| Crystal | Symmetry | Method | Result |
|---|---|---|---|
| tetragonal Ti2Ba3O6(103) surface | I4/mmm | ML-r2SCAN | surface energy γ 0.83 J m⁻² |
| tetragonal CdThAs2O8 | I-4m2 | ML-r²SCAN+rVV10 | bulk modulus B 139 GPa |